monoclinic SrPdMoO6 (P21) / ML-r²SCAN (remark: without LO-TO splitting) / maximum zone-center phonon frequency (no LO-TO splitting) 830 cm-1
monoclinic Ba2P3O9 (P21) / ML-r²SCAN+U (remark: without LO-TO splitting) / maximum zone-center phonon frequency (no LO-TO splitting) 1249 cm-1
hexagonal Ba2InNbO6 (P-6) / ML-PBEsol+U (remark: without LO-TO splitting) / maximum zone-center phonon frequency (no LO-TO splitting) 789 cm-1
orthorhombic Rh3Ge4 (Pnma) / ML-r²SCAN (remark: without LO-TO splitting) / maximum zone-center phonon frequency (no LO-TO splitting) 281 cm-1
trigonal ordered Ga0.125Al0.875Sb (P3m1) / ML-r²SCANh (remark: without LO-TO splitting) / maximum zone-center phonon frequency (no LO-TO splitting) 341 cm-1
triclinic Sc2ZrO5 (P-1) / ML-HSE06 (remark: without LO-TO splitting) / maximum zone-center phonon frequency (no LO-TO splitting) 745 cm-1
CaGeS3 (R-3) / ML-r²SCAN (remark: without LO-TO splitting) / maximum zone-center phonon frequency (no LO-TO splitting) 372 cm-1
triclinic Li10Mo9Pd6O42 (P1) / ML-r²SCAN+U (remark: without LO-TO splitting) / maximum zone-center phonon frequency (no LO-TO splitting) 937 cm-1
PbCl2-type SrF2 / ML-r²SCAN (remark: without LO-TO splitting) / maximum zone-center phonon frequency (no LO-TO splitting) 361 cm-1
GaAl3P4 (P-43m) / ML-r²SCAN (remark: without LO-TO splitting) / maximum zone-center phonon frequency (no LO-TO splitting) 444 cm-1
Y5N (R-3m) / ML-r²SCAN (remark: without LO-TO splitting) / maximum zone-center phonon frequency (no LO-TO splitting) 347 cm-1
orthorhombic Ca2MgAsP (Cmc21) / ML-r²SCAN+rVV10 (remark: without LO-TO splitting) / maximum zone-center phonon frequency (no LO-TO splitting) 341 cm-1